HfMn₂Pd₈ (space group C2/m) by ML-r²SCAN => ρ·λ 23.7 ×10⁻¹⁶ Ω m²
Hf₆Zr₈ScGa (space group I4mm) by ML-r²SCAN => ρ·λ 15.8 ×10⁻¹⁶ Ω m²
Mg₅Sn₂ (space group Ibam) by ML-r²SCAN => ρ·λ 18.3 ×10⁻¹⁶ Ω m²
Ca₁₄Ni₇Sn₂₈Ir₂₁Pd₄Au₅ (space group C2) by ML-r²SCAN => ρ·λ 29.8 ×10⁻¹⁶ Ω m²
Sr4Sc3P6Pd15O9 (space group R3m) by ML-r²SCAN => ρ·λ 36.9 ×10⁻¹⁶ Ω m²
Lu₁₄InGaAu₆ (space group P1) by ML-r²SCAN => ρ·λ 41.6 ×10⁻¹⁶ Ω m²
K₂Ce₂Te₂S (space group C2/m) by ML-r2SCAN+rVV10 => ρ·λ 171 ×10⁻¹⁶ Ω m²
Sr₂MnPt₇P₃ (space group I4̄m2) by ML-r²SCAN => ρ·λ 29.0 ×10⁻¹⁶ Ω m²
BaSi (space group P63/mmc) by ML-r2SCAN+rVV10 => ρ·λ 59.4 ×10⁻¹⁶ Ω m²
USb₄Se₈ (space group R3̄m) by ML-r²SCAN => ρ·λ 197 ×10⁻¹⁶ Ω m²
CsBaCu₂Ni₂IrPd (space group Amm2) by ML-r²SCAN => ρ·λ 30.5 ×10⁻¹⁶ Ω m²
NaNb₂O₄ (space group Imm2) by ML-r²SCAN => ρ·λ 32.2 ×10⁻¹⁶ Ω m²
Sc4GaAu (space group C2/c) by ML-r²SCAN => ρ·λ 29.5 ×10⁻¹⁶ Ω m²
In₃Co₂(GeN)₂N (space group I4/mmm) by ML-r²SCAN => ρ·λ 26.6 ×10⁻¹⁶ Ω m²
RbEr2Si2Pd2 (space group Cm) by ML-r²SCAN => ρ·λ 31.0 ×10⁻¹⁶ Ω m²
Hf₄Pt₃Cu (space group Pm) by ML-r²SCAN => ρ·λ 20.2 ×10⁻¹⁶ Ω m²
BaCa2ZrAl4 (space group P4/mmm) by ML-r²SCAN => ρ·λ 25.4 ×10⁻¹⁶ Ω m²
FrY (space group P4/nmm) by ML-r²SCAN => ρ·λ 50.6 ×10⁻¹⁶ Ω m²
LaIr₄Ge (space group Cmmm) by ML-r²SCAN => ρ·λ 14.9 ×10⁻¹⁶ Ω m²
Mn3NbZn6Ni6 (space group Pm) by ML-r²SCAN => ρ·λ 18.3 ×10⁻¹⁶ Ω m²
La₂Cu₁₅Zn₂ (space group R3̄m) by ML-r²SCAN => ρ·λ 15.4 ×10⁻¹⁶ Ω m²
Zr₄ZnB (space group P4/mcc) by ML-r²SCAN => ρ·λ 15.7 ×10⁻¹⁶ Ω m²
Ca2Au3InSn4 (space group P4/nmm) by ML-r²SCAN => ρ·λ 23.1 ×10⁻¹⁶ Ω m²
Mg₃Zn₈Ga (space group R3m) by ML-r²SCAN => ρ·λ 12.4 ×10⁻¹⁶ Ω m²
Pr₃Y₂SnBiTe₃ (space group I4̄) by ML-r2SCAN+rVV10 => ρ·λ 26.2 ×10⁻¹⁶ Ω m²
Hf₈C₃N₄ (space group C2/m) by ML-r²SCAN => ρ·λ 20.2 ×10⁻¹⁶ Ω m²
Ti₂IrB₃ (space group P3̄m1) by ML-r²SCAN => ρ·λ 18.3 ×10⁻¹⁶ Ω m²
Mg3Pt2Sn (space group Pmc21) by ML-r²SCAN => ρ·λ 15.7 ×10⁻¹⁶ Ω m²
Ti2CoNiPt2Zn2 (space group P-4m2) by ML-r²SCAN => ρ·λ 15.6 ×10⁻¹⁶ Ω m²
ScRhSbAl₄ (space group P4/mmm) by ML-r²SCAN => ρ·λ 19.2 ×10⁻¹⁶ Ω m²
Sc₄PdC₂ (space group Cmcm) by ML-r²SCAN => ρ·λ 23.5 ×10⁻¹⁶ Ω m²
Zn4Rh5 (space group I4/mmm) by ML-r²SCAN => ρ·λ 12.2 ×10⁻¹⁶ Ω m²